Learned estimates of DFT results for known or invented materials (not simulated directly)

Calculations on β-silicon nitride-type Si₃N₄(101̄0) covered by In(101) with ML-r2SCAN+rVV10 (remark: this method failed a lab check) yield a work of separation of 1.50 J/m^2.
With ML-r2SCAN+rVV10, we obtain for amorphous Hf52Ga38Bi10 oxide (remark: a learned potential made the glass) a modulus of elasticity in tension of 120 GPa.
With ML-r²SCAN, we obtain for the (100) facet of Ni₂Sr (#227) an electron work function of 2.71 eV.
Calculations on Pt2Ti4VN4 (P2/m) with ML-r²SCAN yield a plasma energy of 3.66 eV.
With ML-HSE, we obtain for CrBeEr₃S₇ (#173) an ion-clamped dielectric constant of 6.81.
Calculations on the (10-11) surface of CrNi2 (P-3m1) with ML-r²SCAN yield an electron work function of 4.39 eV.
With ML-r²SCAN, we obtain for NiCd₄Mg₂Si (#3) an E_f of -0.05 eV per atom.
With ML-r²SCAN, we obtain for the (110) facet of VGe₂O₆ (#15) an energy of hydrogen adsorption with the regularized-restored SCAN (r²SCAN) functional of -0.47 eV.
With ML-r2SCAN+rVV10, we obtain for melt-quenched amorphous S₃₁Sb₅₉Te₁₀ (remark: a learned potential made the glass) an E_form of -0.04 eV per atom.
Calculations on B12H14S2O2 (P-1) with ML-HSE yield an estimated energy band gap of 4.82 eV.
Calculations on ordered Ba₀.₅Sr₀.₅Ho₂O₄ (#41) with ML-HSE (remark: 4f levels left out) yield an estimated energy band gap of 4.99 eV.
Calculations on the (116) facet of V₃SiB₇Mo₂₁ (#119) with ML-RPBE yield an energy of carbon adsorption with the revised Perdew–Burke–Ernzerhof (RPBE) functional of 0.98 eV.